# Approximate values from a learned model for possibly hypothetical materials (not calculations)

ML-DFT-r2SCAN run on B2CNb9Zr in #47 finished: bulk modulus B_0 = 191 GPa
ML-DFT-r2SCAN run on ZrO2/W3Cd interface (remark: a learned potential made the glass; this method failed a lab check) finished: effective work function of the metal on the dielectric = 3.98 eV
ML-r2SCAN+rVV10 run on IrPSe in P213 finished: bulk modulus B_0 = 191 GPa
ML-r2SCAN with HSE06's shift run on amorphous Zr64Sc29Si7 oxide (remark: a learned potential made the glass; this method failed a lab check) finished: estimated Tauc gap energy E_T = 5.21 eV
ML-r2SCAN with HSE06 band edges run on HfGe/AlGaSb2(110) Schottky contact (remark: this method failed a lab check) finished: Schottky barrier Φ_n = 0.36 eV
ML-r2SCAN with HSE06's shift run on amorphous Al70Nb16Zr8Hf6 oxide (remark: a learned potential made the glass; this method failed a lab check) finished: estimated Tauc gap energy E_T = 4.49 eV
ML-r2SCAN with hybrid band edges run on Er0.7Al0.3O0.91N0.39/4H-SiC insulator-semiconductor interface (remark: a learned potential made the glass; this method failed a lab check; 4f levels left out) finished: conduction band discontinuity (Er0.7Al0.3O0.91N0.39 relative to 4H-SiC) = 0.05 eV
ML-r2SCAN+rVV10 run on ordered CaSe0.75S0.25 in #160 finished: isotropic average of the lattice thermal conductivity tensor at 300 K without isotopic disorder (phonon Boltzmann equation, r2SCAN meta-GGA) = 4.3 W/(m K)
ML-DFT-r2SCAN run on Hf3N in #167 finished: bulk modulus B_0 = 161 GPa
ML-r2SCAN+rVV10 run on Sm2SnO in P4/nmm finished: shear modulus = 37.2 GPa
ML-DFT-HSE06 run on Ga2InO4 in #199 finished: enthalpy of formation = -1.64 eV/atom
ML-DFT-r2SCAN run on Fe6Nb3Ni8Rh3 in #107 finished: shear modulus = 80 GPa
ML-r2SCAN+D4 run on CaNb3S6 in #182 finished: shear modulus = 41.9 GPa
ML-DFT-r2SCAN run on Fe6MnSi5 in #71 finished: bare plasma frequency ω_pl = 2.02 eV
ML-DFT-r2SCAN run on O2SnSr in #61, temperature: 300 finished: isotropic average of the lattice thermal conductivity tensor at 300 K without isotopic disorder (phonon Boltzmann equation, r2SCAN meta-GGA) = 2.69 W/(m K)
ML-DFT-r2SCAN run on Ba5I2O12 in #62 finished: optical dielectric constant = 3.55